None of the values below was calculated or measured; each is a machine-learned estimate of what the named method would yield. Some random noise has been added.

For W(110) on CrB-type NbB(010) with 2.4 atoms/nm² of Si trapped beneath the film (remark: not checked against measurements), the ML-predicted r2SCAN relaxed separation energy per unit area is about 3.68 J/m2.
ML-predicted r2SCAN+rVV10 puts the relaxed work of separation (cost per unit area of detaching the film, with the impurity on the more favourable face) for the CuPd(110)/tugarinovite-type WO2(100) junction incorporating F at 1/3 monolayer coverage (remark: this method has passed no lab check, and failed one on pairs that react) at 0.4 J/m².
Question: For W(110) on N-ended TaN(11-21) (ε-TaN structure) with 0.95 ML of F where the two meet (remark: this method has passed no lab check, and failed one on pairs that react), what is the work of separation in ML-predicted r2SCAN+rVV10? Answer: about 0.4 J/m².
Result for the Hf(0001)-on-LiCl(001) (rock salt structure) interface carrying an amount of N equivalent to 1.20 ML (remark: this method failed a lab check: a work of adhesion's change between two substrates), ML-predicted r2SCAN+rVV10 level, impurity-modified work of separation: 0.4 J/m².
Estimated relaxed interfacial work of separation for the Au(111)/SrO(001) (rock salt structure) interface with 6.1e14 atoms/cm² of C (remark: this method failed a lab check: a work of adhesion's change between two substrates) (ML-predicted r2SCAN+rVV10): 0.3 J/m2.
The ML-predicted r2SCAN+rVV10 data give the work of separation after relaxation for Cr(110) on Pd2Si(11-21) (Fe2P structure) with 8.5 atoms of H per square nanometre between them (remark: this method has passed no lab check, and failed one on pairs that react) as 2.2 J/m2.
Going by ML-predicted r2SCAN, the interfacial work of separation for TaN(001) (rock salt structure) coated with Ni(001), with an amount of P equivalent to 0.62 ML at the boundary (remark: not checked against measurements) should be 1.74 J/m2.
Within the ML-predicted r2SCAN+rVV10 approximation, the work of separation after relaxation for the Sn(100)-on-SnO2(101) (rutile structure) interface carrying B at 5.5 atoms per nm² (remark: this method failed a lab check: a work of adhesion's change between two substrates) takes the value 0.6 J/m2.
